{"formula": "amorphous SiO2/HfO2 with an oxide layer of 75% Pb and 25% P", "xc": "ML-r2SCAN", "remark": "a learned potential made the glass; this method failed a lab check; the HfO2 is largely crystalline", "threshold voltage shift ΔVth [V]": -0.856}
{"formula": "amorphous SiO2/HfO2 with an oxide layer of 50% Gd and 50% Tm", "xc": "ML-r2SCAN", "remark": "a learned potential made the glass; this method failed a lab check; the HfO2 is largely crystalline", "threshold voltage shift ΔVth [V]": -0.345}
{"formula": "a-SiO₂/a-HfO₂ heterostructure with a ternary oxide interlayer of 50 cation% La and 50 cation% Ti at a cation sheet density of 3.6×10¹⁴ cm⁻²", "xc": "ML-r2SCAN", "remark": "a learned potential made the glass; this method failed a lab check; the HfO2 is largely crystalline", "threshold voltage shift ΔVth [V]": -0.355}
{"formula": "amorphous SiO2/HfO2 with an oxide layer of 50% Li and 50% Mg", "xc": "ML-r2SCAN", "remark": "a learned potential made the glass; this method failed a lab check; the HfO2 is largely crystalline", "threshold voltage shift ΔVth [V]": -0.658}
{"formula": "amorphous SiO₂/HfO₂ with a mixed-oxide dipole layer (75% Sr, 25% Tm)", "xc": "ML-r2SCAN", "remark": "a learned potential made the glass; this method failed a lab check; the HfO2 is largely crystalline", "threshold voltage shift ΔVth [V]": -0.974}
{"formula": "amorphous SiO₂/HfO₂ with a mixed-oxide dipole layer (75% Ra, 25% Y)", "xc": "ML-r2SCAN", "remark": "a learned potential made the glass; this method failed a lab check; the HfO2 is largely crystalline", "threshold voltage shift ΔVth [V]": -0.968}
{"formula": "amorphous SiO₂/HfO₂ with a mixed-oxide dipole layer (50% P, 50% In)", "xc": "ML-r2SCAN", "remark": "a learned potential made the glass; this method failed a lab check; the HfO2 is largely crystalline", "threshold voltage shift ΔVth [V]": -0.263}
{"formula": "amorphous SiO₂/HfO₂ with a mixed-oxide dipole layer (75% Ba, 25% Po)", "xc": "ML-r2SCAN", "remark": "a learned potential made the glass; this method failed a lab check; the HfO2 is largely crystalline", "threshold voltage shift ΔVth [V]": -1.342}
{"formula": "amorphous SiO₂/HfO₂ with a mixed-oxide dipole layer (75% Ca, 25% Rb)", "xc": "ML-r2SCAN", "remark": "a learned potential made the glass; this method failed a lab check; the HfO2 is largely crystalline", "threshold voltage shift ΔVth [V]": -1.215}
{"formula": "amorphous SiO2/HfO2 with an oxide layer of 75% Pr and 25% Sr", "xc": "ML-r2SCAN", "remark": "a learned potential made the glass; this method failed a lab check; the HfO2 is largely crystalline", "threshold voltage shift ΔVth [V]": -0.798}
{"formula": "amorphous SiO₂/HfO₂ with a mixed-oxide dipole layer (50% In, 50% W)", "xc": "ML-r2SCAN", "remark": "a learned potential made the glass; this method failed a lab check; the HfO2 is largely crystalline", "threshold voltage shift ΔVth [V]": -0.205}
{"formula": "amorphous SiO2/HfO2 with an oxide layer of 75% V and 25% Sr", "xc": "ML-r2SCAN", "remark": "a learned potential made the glass; this method failed a lab check; the HfO2 is largely crystalline", "threshold voltage shift ΔVth [V]": -0.470}
{"formula": "amorphous SiO₂/HfO₂ with a mixed-oxide dipole layer (75% Sc, 25% Th)", "xc": "ML-r2SCAN", "remark": "a learned potential made the glass; this method failed a lab check; the HfO2 is largely crystalline", "threshold voltage shift ΔVth [V]": -0.186}
{"formula": "amorphous SiO₂/HfO₂ with a mixed-oxide dipole layer (75% Dy, 25% Rb)", "xc": "ML-r2SCAN", "remark": "a learned potential made the glass; this method failed a lab check; the HfO2 is largely crystalline", "threshold voltage shift ΔVth [V]": -0.798}
{"formula": "amorphous SiO₂/HfO₂ with a mixed-oxide dipole layer (75% Sm, 25% V)", "xc": "ML-r2SCAN", "remark": "a learned potential made the glass; this method failed a lab check; the HfO2 is largely crystalline", "threshold voltage shift ΔVth [V]": -0.378}
{"formula": "amorphous SiO₂/HfO₂ with a mixed-oxide dipole layer (50% B, 50% Mg)", "xc": "ML-r2SCAN", "remark": "a learned potential made the glass; this method failed a lab check; the HfO2 is largely crystalline", "threshold voltage shift ΔVth [V]": -0.281}